Machine-learning estimates, not calculations

surrogate r2SCAN+rVV10 gives Sc (0001) on a MgO (001) (rock salt type) substrate (remark: this method failed a lab check: a work of adhesion's change between two substrates) an ideal work of separation of 1.13 J m⁻².
surrogate r2SCAN+rVV10 predicts that Fd-3m NdPt2(100) on P63/mcm Zr5Ge3(10-10) has an ideal work of separation of 3.53 J m⁻².
surrogate r2SCAN+rVV10 gives α-Th (111) on top of orthorhombic TiGe2 (111) an ideal work of separation of 2.78 J m⁻².
surrogate r2SCAN+rVV10 gives Sr (001) on a Ta-terminated Ta2N (0001) (ε-Fe2N type) substrate (remark: this method has passed no lab check, and failed one on pairs that react) an ideal work of separation of 1.85 J m⁻².
surrogate r2SCAN+rVV10 gives α-Ta (111) on top of tetragonal NbAs (001) an ideal work of separation of 4.61 J m⁻².
surrogate r2SCAN+rVV10 gives cubic LaZn (110) on top of cubic ZrRu (100) an ideal work of separation of 4.04 J m⁻².
surrogate r2SCAN+rVV10 gives In (101) on a Mo-terminated Mo3Si (001) (A15 type) substrate (remark: this method has passed no lab check, and failed one on pairs that react) an ideal work of separation of 2.47 J m⁻².
surrogate r2SCAN+rVV10 gives fcc Rh (100) on top of cubic CuI (110) (remark: this method failed a lab check: work of separation) an ideal work of separation of 1.79 J m⁻².
surrogate r2SCAN+rVV10 predicts that orthorhombic Cu2GeTe3 (101) on top of tetragonal FeNi (001) has an ideal work of separation of 2.42 J m⁻².
surrogate r2SCAN+rVV10 gives P-4m2 InGaSb2(001) [zincblende (100)] on F-43m AlSb(110) an ideal work of separation of 0.8 J m⁻².
surrogate r2SCAN+rVV10 predicts that cubic YMg (110) on top of rhombohedral KNdS2 (0001) (remark: this method failed a lab check: work of separation) has an ideal work of separation of 0.31 J m⁻².
surrogate r2SCAN+rVV10 predicts that monoclinic CoGe (110) on top of thortveitite-type Lu2Si2O7 (010) (remark: this method failed a lab check: work of separation) has an ideal work of separation of 1.12 J m⁻².